# Surrogate-model predictions for possibly hypothetical materials

a-Si12As31Sb26Se31 (at.%) by an ML model of a learned potential → density 4.6 g/cm³